Surrogate-model predictions

monoclinic ZrO2, complex of a single Mg atom replacing Zr and the Nb_Zr substitutional defect at nearest-neighbour separation by estimated HSE06 -> fixed-charge binding energy (q = -2) 0.11 eV
monoclinic HfO2, extra, interstitial Be atom beside Se in place of one O atom by estimated HSE06 -> binding energy for all-neutral constituents 0.47 eV